Surrogate-model predictions

| Formula | Theory | Remark | Work of separation [J/m²] |
|---|---|---|---|
| CaMg2As2(10-11)/AgTcO4(101) | estimated r²SCAN+rVV10 | - | 1.09 |
| VIr3(100)/LaSeF(10-14) | estimated r²SCAN+rVV10 | this method failed a lab check: work of separation | 2.13 |
| NdGa2(10-11)/WP2(111) | estimated r²SCAN+rVV10 | - | 2.48 |
| P21/c Sr2B2O5(001) on Pnnm PtO2(100) | estimated r²SCAN+rVV10 | - | 1.2 |
| MgBe2N2(0001)/MoSe2(0001) | estimated r²SCAN+rVV10 | - | 0.36 |
| Mg(0001) in contact with S-ended Ti2SC(0001) | estimated r²SCAN+rVV10 | this method has passed no lab check, and failed one on pairs that react | 1.86 |
| KF(100)/Cu2ZnGeSe4(001) | estimated r²SCAN+rVV10 | - | 0.33 |
| Im-3m Ta(110) on Pnma Ca2Sn(100) | estimated r²SCAN+rVV10 | this method failed a lab check: work of separation | 1.58 |
| Cr5B3(101)/Nb2AlC(0001) | estimated r²SCAN+rVV10 | - | 5.68 |
| LaNi2(111)/HoHg(100) | estimated r²SCAN+rVV10 | - | 2.59 |
| ε-GaSe(0001)/GaS(0001) | estimated r²SCAN+rVV10 | - | 0.27 |
| Pm-3m YAg(110) on I4/mmm Pa(110) | estimated r²SCAN+rVV10 | - | 2.59 |
| Pm-3m MgPd(111) on Fd-3m Ge(110) | estimated r²SCAN+rVV10 | this method failed a lab check: work of separation | 2.29 |
| K(110) in contact with Li2O(110) | estimated r²SCAN+rVV10 | this method failed a lab check: a work of adhesion's change between two substrates | 0.37 |
| BiNbO4(010)/LaGaO3(110) | estimated r²SCAN+rVV10 | - | 1.13 |
| I4/mcm Hf2Ge(211) on P-3m1 Ta2C(0001) | estimated r²SCAN+rVV10 | - | 4.55 |